Throughout this document, values are a machine-learned model's estimates of what the named functional would produce, not calculations or measurements. Some random noise has been added.

Q: What is the ML-estimated HSE06 E$_{bind}$ (positive = bound) for neutral defects for the (Sb$_\text{O}$–Ti$_\text{Ge}$) defect complex in quartz-type GeO$_2$? A: -0.7 eV.
Based on ML-estimated HSE06, the binding energy (neutral defects, positive if bound) for the Cd-Co pair (CdAl–CoAl) in theta-alumina is estimated at 0.77 eV.
When the complex formed by a Ca substitutional on Si and a Br substitutional on O in O₄SiZr (I4₁/amd) is treated with ML-estimated HSE06, the pairing energy for neutral pair from neutral constituents (positive = bound) is 7.5 eV.
In ML-estimated HSE06, the pair binding strength (energy by which the neutral pair lies below its separate neutral constituents) associated with an added Cl atom on top of the layer adjacent to the O-on-S substitution in 1L-WS₂ is 1.1 eV.
Applied to a pair made of carbon at an interstitial site and palladium incorporated on the cerium sublattice in ceria (cerium(IV) oxide) (Fm-3m, No. 225), ML-estimated HSE06 gives the pairing energy (positive means attraction) for neutral defects as 3.3 eV.
System: the Pd_Cd-Sc_i associate in CdTe; functional: ML-estimated HSE06; E_bind (positive if bound) for neutral defects: 2.14 eV.
We report the ML-estimated HSE06 binding energy (neutral defects, energy released on pairing) for the complex formed by Fe at an interstitial site and a substitutional Ba impurity at the Mo site in 2H-molybdenum disulfide (#194) as about 1.9 eV.
Q: What is the ML-estimated HSE06 Eb (energy released on pairing) for neutral defects for a complex of hydrogen replacing nitrogen and an interstitial sodium atom (H_N–Na_i) in alpha-GaN? A: 2.5 eV.
With exchange and correlation described by ML-estimated HSE06, the pair binding energy for neutral pair from neutral constituents (positive = bound) for a defect pair of a Ca atom occupying a N lattice site and a Sb atom occupying an O lattice site in Si$_2$N$_2$O (Cmc2$_1$, No. 36) is about 1.4 eV.
According to ML-estimated HSE06, the binding energy E_b for neutral pair from neutral constituents (isolated defects minus complex) for a nearest-neighbor W_i–Sb_O pair in α-quartz germania equals 2.3 eV.
